Neural-network predictions for known or invented materials (not first-principles results):

ML-r²SCAN predicts that the tetragonal Pb2CaO4(001) surface (I4_1/amd, No. 141) has an adsorption energy of F by r2SCAN of 0.70 eV.
an ML model of the study of adsorption in HSE06+D4 (starting from r2SCAN+rVV10's structures) gives the monoclinic Zn2HgSe3(010) surface (Cc, No. 9) an adsorption energy of S by HSE06+D4 of 0.75 eV.